Machine-learning estimates, not calculations

At the surrogate r2SCAN+rVV10 level, P4mm PbTiO3(100) on R-3m NaInS2(10-14) shows a work of separation of 1.2 J/m².
According to surrogate r2SCAN+rVV10, P63/mmc Ti3AlC2(0001) on Pnma SrCaSn(100) (remark: this method failed a lab check: work of separation) has a work of separation of 1.5 J/m².